Surrogate-model predictions

formula & functional & remark & ideal work of separation [J/m²] \\
\hline
hexagonal titanium(0001)/B2 TbMg(100) stack & surrogate r2SCAN+rVV10 & - & 2.9 \\
P6222 TaGe2(0001) on P63/mmc Ti(0001) & surrogate r2SCAN+rVV10 & - & 4.8 \\
sodium(110)/Ta-terminated tantalum nitride (10−12) (tungsten carbide structure) interface & surrogate r2SCAN+rVV10 & this method has passed no lab check, and failed one on pairs that react & 1.4 \\
Pm-3m LaPd3(110) on P63/mmc Re(0001) & surrogate r2SCAN+rVV10 & - & 3.5 \\
titanium disilicide (010) [Cmcm]/cubic iron(110) stack & surrogate r2SCAN+rVV10 & - & 4.6 \\
orthorhombic YGe(010)/C49 zirconium disilicide (010) stack & surrogate r2SCAN+rVV10 & - & 2.6 \\
P4/mmm SrNb4O6(001) on P-3m1 Ba3MgNb2O9(01-11) & surrogate r2SCAN+rVV10 & this method failed a lab check: work of separation & 3 \\
I4/mcm CuAl2(211) on F-43m HfPdSn(110) & surrogate r2SCAN+rVV10 & this method failed a lab check: work of separation & 2.7 \\
orthorhombic scandium digermanide (001)/orthorhombic BaAg$_2$(011) stack & surrogate r2SCAN+rVV10 & - & 1.4 \\
tetragonal MnIr(110)/cubic PtAl(111) stack & surrogate r2SCAN+rVV10 & - & 4 \\
CsCl-type PrCd(110)/tetragonal pentatungsten trisilicide (110) stack & surrogate r2SCAN+rVV10 & - & 2.8 \\
perovskite potassium magnesium hydride (110)/hexagonal copper scandium oxide (10-10) stack & surrogate r2SCAN+rVV10 & - & 1 \\